Estimated by a model fitted to DFT

ferroelectric orthorhombic HfO$_2$, $\mathrm{Na_{Hf}}$–$\mathrm{Li_{Hf}}$ complex
functional: ML-DFT-HSE06
binding energy (positive if they attract) (Fermi level at the conduction band's bottom): -1.21 eV

InGaZnO4 (P2/m), vacancy of Ga next to interstitial Co, an ordered alloy
functional: ML-DFT-HSE06
binding energy (positive if they attract) (between neutral defects): 5.85 eV

zinc blende BAs, $\mathrm{N_{i}}$ migration, q = -3
functional: estimated DFT-r2SCAN
migration barrier: 1.88 eV

diamond-cubic Ge (Fd$\bar{3}$m), $\mathrm{O_{i}}$–$\mathrm{Pt_{Ge}}$ complex
functional: ML-DFT-HSE06
remark: shallow levels aren't counted
transition level above valence band (0/-1): 0.48 eV

theta-Al$_2$O$_3$, interstitial vanadium paired with As incorporated on the Al sublattice
functional: estimated DFT-HSE06
binding energy (positive if they attract) (As_Al(0) + vanadium_i(+2) → As_Al–vanadium_i(+2)): 0.7 eV

wurtzite GaN (P6$_3$mc), $\mathrm{I_{N}}$–$\mathrm{Ge_{Ga}}$ complex
functional: estimated DFT-HSE06
remark: shallow levels aren't counted
transition level above valence band (+3/+1): 2.17 eV

h-BN, $\mathrm{Mo_{B}}$–$\mathrm{Mg_{B}}$ complex
functional: estimated DFT-HSE06
remark: shallow levels aren't counted
transition level above valence band (0/-1): 4.15 eV

rock salt MgO, $\mathrm{Re_{Mg}}$–$\mathrm{Nb_{Mg}}$ complex
functional: ML-predicted DFT-HSE06
binding energy (positive if they attract) (Nb_Mg(0) + Re_Mg(0) → Nb_Mg–Re_Mg(0)): 1 eV

zinc-blende AlAs (F-43m), C on As's site next to Re on Al's site
functional: ML-estimated DFT-HSE06
remark: shallow levels aren't counted
transition level above valence band (+1/0): 0.91 eV

2H-AlN, $\mathrm{Zn_{Al}}$–$\mathrm{Si_{N}}$ complex
functional: ML-estimated DFT-HSE06
remark: shallow levels aren't counted
transition level above valence band (+4/+3): 0.91 eV

3C-SiC, $\mathrm{V_{C}}$–$\mathrm{P_{Si}}$ complex
functional: estimated DFT-HSE06
binding energy (positive if they attract) (Fermi level at the conduction band's bottom): 1.38 eV

rutile SnO$_2$, $\mathrm{N_{i}}$ migration, q = -1
functional: estimated DFT-HSE06
migration barrier: 1.68 eV

baddeleyite (ZrO$_2$), $\mathrm{Fe_{i}}$–$\mathrm{Re_{Zr}}$ complex
functional: ML-estimated DFT-HSE06
binding energy (positive if they attract) (Fermi level at the host's own trapped hole's level): -1.46 eV

cubic Sc$_2$O$_3$, $\mathrm{In_{Sc}}$–$\mathrm{Cd_{Sc}}$ complex
functional: ML-DFT-HSE06
binding energy (positive if they attract) (Cd_Sc(-1) + In_Sc(0) → Cd_Sc–In_Sc(-1)): 0.04 eV

tetragonal SrTiO$_3$ (I4/mcm), $\mathrm{Li_{i}}$–$\mathrm{Cr_{i}}$ complex
functional: ML-predicted DFT-HSE06
remark: shallow levels aren't counted
transition level above valence band (+2/+1): 3.07 eV

wurtzite BeO (P63mc), Cd on Be's site next to interstitial Li
functional: surrogate DFT-HSE06
remark: shallow levels aren't counted
transition level above valence band (+1/-1): 7.16 eV

zircon-type HfSiO$_4$, $\mathrm{Au_{i}}$ migration, q = 0
functional: ML-DFT-r2SCAN
migration barrier: 0.3 eV

zinc blende ZnSe (F$\bar{4}$3m), $\mathrm{Li_{Zn}}$–$\mathrm{C_{Zn}}$ complex
functional: estimated DFT-HSE06
binding energy (positive if they attract) (between neutral defects): 1.62 eV

zinc blende CdTe, $\mathrm{Ca_{i}}$ migration, q = +2
functional: estimated DFT-HSE06
migration barrier: 0.9 eV

zircon-type ZrSiO$_4$, $\mathrm{H_{i}}$–$\mathrm{Sn_{Zr}}$ complex
functional: surrogate DFT-HSE06
remark: shallow levels aren't counted
transition level above valence band (-1/-3): 5.68 eV

CuAu-I ordered In$_{0.5}$Ga$_{0.5}$As, $\mathrm{Y_{In}}$–$\mathrm{K_{In}}$ complex, ordered alloy structure
functional: ML-estimated DFT-HSE06
binding energy (positive if they attract) (between neutral defects): 0.05 eV

TaC (Fm-3m), P migration by the vacancy mechanism, rock-salt, on C's site, paired with a vacancy of C
functional: ML-predicted DFT-r2SCAN
migration barrier: 3.91 eV

rhombohedral LaAlO3 (R-3c), W on La's site next to a vacancy of Al
functional: estimated DFT-HSE06
remark: shallow levels aren't counted
transition level above valence band (-3/-4): 5.27 eV

hexagonal La2O3 (P-3m1), Cd on La's site next to Hf on La's site
functional: ML-estimated DFT-HSE06
binding energy (positive if they attract) (Cd_La(-1) + Hf_La(+1) → Cd_La–Hf_La(0)): 0.42 eV

zinc blende GaP, $\mathrm{Cl_{i}}$–$\mathrm{C_{i}}$ complex
functional: estimated DFT-HSE06
remark: shallow levels aren't counted
transition level above valence band (0/-1): 1.24 eV

ZnO (P63mc), B migration by the vacancy mechanism, wurtzite, on Zn's site, paired with a vacancy of Zn, charge -1
functional: ML-DFT-r2SCAN
migration barrier: 2.04 eV

2H-WS$_2$, $\mathrm{P_{W}}$–$\mathrm{I_{S}}$ complex
functional: ML-predicted DFT-HSE06
binding energy (positive if they attract) (Fermi level at mid-gap): 0.78 eV

rock salt TiN, diffusion of the $\mathrm{Ba_{Ti}}$-$\mathrm{V_{Ti}}$ complex
functional: ML-DFT-r2SCAN
migration barrier: 4.02 eV

C (Fd-3m), Ge on C's site next to a vacancy of C
functional: ML-DFT-HSE06
remark: shallow levels aren't counted
transition level above valence band (0/-1): 1.85 eV

anatase TiO2 (I41/amd), Hf on Ti's site next to S on O's site
functional: ML-DFT-HSE06
binding energy (positive if they attract) (Hf_Ti(0) + S_O(+8) → Hf_Ti–S_O(+8)): -0.08 eV

diamond cubic Si (Fd-3m), Pd on Si's site next to Sn on Si's site
functional: surrogate DFT-HSE06
remark: shallow levels aren't counted
transition level above valence band (+1/0): 0.36 eV

α-quartz SiO$_2$, $\mathrm{Na_{i}}$–$\mathrm{Y_{Si}}$ complex
functional: surrogate DFT-HSE06
binding energy (positive if they attract) (Y_Si(-1) + Na_i(+1) → Y_Si–Na_i(0)): 1.41 eV